Learned estimates of DFT results for possibly hypothetical materials (not simulated directly):

[ML-r2SCAN] tetragonal AuTaZn6 (P4/mmm, No. 123): bulk modulus = 131 GPa
[ML-r2SCAN] triclinic ordered ZnGa2GeAs1.2P2.8 (P1, No. 1): bulk modulus = 82 GPa
[ML-PBEsol] triclinic AgAlSr (P-1, No. 2): bulk modulus = 46 GPa
[ML-r2SCAN+rVV10] monoclinic La6LiPoTe8 (C2/m, No. 12): bulk modulus = 43 GPa
[ML-r2SCAN] CaScBi2 (R-3m): bulk modulus = 46 GPa
[ML-r2SCAN+U] hexagonal ordered Ba0.25Sr0.75OsO3 (P6_3/m, No. 176): bulk modulus = 122 GPa
[ML-r2SCAN] hexagonal Ag3Mg3Pd2 (P-62m, No. 189): bulk modulus = 88 GPa
[ML-r2SCAN] orthorhombic Be9Nb2Ta (Cmce, No. 64): bulk modulus = 163 GPa
[ML-r2SCAN] tetragonal Nb2PtRh (I4/mmm, No. 139): bulk modulus = 247 GPa
[ML-r2SCAN+rVV10] cubic Cu6MnSe8Ta (F-43m, No. 216): bulk modulus = 42 GPa
[ML-r2SCAN] Mg4Bi3 (I-43d): bulk modulus = 40 GPa
[ML-r2SCAN+U] orthorhombic Cs2NpO4 (Pbca, No. 61): bulk modulus = 44 GPa
[ML-r2SCAN] Cu4Ru7Sb6 (Amm2): bulk modulus = 168 GPa
[ML-r2SCAN] Li2Cd3F8 (R-3m): bulk modulus = 55 GPa
[ML-r2SCAN] tetragonal AlAuCoHf2PtTi2 (P4mm, No. 99): bulk modulus = 156 GPa
[ML-r2SCAN] rhombohedral Ba2GaIr3PRh3 (R-3m, No. 166): bulk modulus = 134 GPa